These calculated values have been blurred a little, so none is exact.

For the separation work of the Pm-3m VRh3(100)/I-42d MgGeAs2(001) interface (remark: this method failed a lab check: work of separation), approximate r2SCAN+rVV10 yields about 3.30 J m-2.
System: F-43m SiGe(110) on P-3m1 SrMg2As2(0001); functional: approximate r2SCAN+rVV10; separation work: 0.9 J m-2.
The separation work that approximate r2SCAN+rVV10 assigns to the P4/mmm PdHg(101)/P63/mmc AgAlO2(11-20) interface (remark: this method failed a lab check: work of separation) is about 0.90 J m-2.
The approximate r2SCAN+rVV10 result for the ideal work of separation (W_sep) of the interface between Fe(110) and Co-terminated CoSi(111) is about 3.7 J m-2.
The approximate r2SCAN+rVV10 functional places the separation work for the Pnma SrSnO3(001)/F-43m CdTe(110) interface at 0.5 J m-2.
Our approximate r2SCAN+rVV10 estimate of the separation work for the Fm-3m VN(100)/P63/mmc PdTe(10-10) interface is 0.3 J m-2.
Within approximate r2SCAN+rVV10, the separation work for the P-3m1 Sc2C(0001)/Pca21 Bi2MoO6(110) interface (remark: this method failed a lab check: work of separation) comes to about 4.27 J m-2.
Question: For Fm-3m LaSe(100) on R-3m Sb2Te3(0001) (remark: this method failed a lab check: work of separation), what is the separation work in approximate r2SCAN+rVV10? Answer: about 0.98 J m-2.
